- intermetallic TiPd₃In₂ (Cmmm, no. 65): ML-r²SCAN phonon-limited resistivity at 300 K 45.2 μΩ cm
- Ni₁₅Zn₉Sc₂Lu₃Ca (R-3m, no. 166): ML-r²SCAN phonon-limited resistivity at 300 K 21.9 μΩ cm
- Ca3Mg7Ru (P63/mmc): ML-r²SCAN phonon-limited resistivity at 300 K 22.4 μΩ cm
- Y2Mg2ZnGa4Ir (Pnma): ML-r²SCAN phonon-limited resistivity at 300 K 35.3 μΩ cm
- molybdenum gallium carbide Mo₃Ga₂C (P4₁32, no. 213): ML-PBEsol phonon-limited resistivity at 300 K 103 μΩ cm
- intermetallic SrRh (Pnma, no. 62): ML-r²SCAN phonon-limited resistivity at 300 K 39.7 μΩ cm
- MnPPt₈Rh₂₁ (P321, no. 150): ML-PBEsol phonon-limited resistivity at 300 K 37.5 μΩ cm
- potassium copper antimonide KCu₂Sb (P-3m1, no. 164): ML-PBEsol + SOC phonon-limited resistivity at 300 K 22.5 μΩ cm
- LaY3Ge18 (P3221): ML-r²SCAN phonon-limited resistivity at 300 K 101 μΩ cm
- intermetallic Sc₃Hf₂WOs₆ (P-3m1, no. 164): ML-r²SCAN phonon-limited resistivity at 300 K 4.28 μΩ cm
- V₄Nb₄₉Ge₉C (Cmcm, no. 63): ML-PBEsol phonon-limited resistivity at 300 K 113 μΩ cm
- BaPd3Si5 (R3m): ML-PBEsol phonon-limited resistivity at 300 K 29.4 μΩ cm
- ScO (P63/mmc): ML-r²SCAN phonon-limited resistivity at 300 K 38.0 μΩ cm
- Zr₂In₂CoAs₆Rh₁₀ (P4/mmm, no. 123): ML-r²SCAN phonon-limited resistivity at 300 K 53 μΩ cm
- GaRh2Se4 (Fd-3m): ML-r²SCAN phonon-limited resistivity at 300 K 189 μΩ cm
- intermetallic Cr₄GaFe₂Pd₃ (Cm, no. 8): ML-r²SCAN phonon-limited resistivity at 300 K 53 μΩ cm
- Cu₄GePd₃ (Pm, no. 6): ML-PBEsol phonon-limited resistivity at 300 K 7.5 μΩ cm
- intermetallic Sc₃Ni₂Zn₃ (Cmc2₁, no. 36): ML-r²SCAN phonon-limited resistivity at 300 K 50 μΩ cm
- holmium rhodium silicide Ho₂Rh₃Si₅ (R3m, no. 160): ML-r²SCAN phonon-limited resistivity at 300 K 81 μΩ cm
- Au₂Rh₄Pd₃Ga₄Sc₁₁ (Cccm, no. 66): ML-r²SCAN phonon-limited resistivity at 300 K 54 μΩ cm
- molybdenum nitride Mo₄N₃ (Cmmm, no. 65): ML-r²SCAN phonon-limited resistivity at 300 K 37.0 μΩ cm
- copper telluride Cu₃Te (I4/mmm, no. 139): ML-PBEsol phonon-limited resistivity at 300 K 20.0 μΩ cm
- Mn3S4 (Fd-3m): ML-r²SCAN phonon-limited resistivity at 300 K 93 μΩ cm
- NAs3 (R-3m): ML-PBEsol phonon-limited resistivity at 300 K 34.6 μΩ cm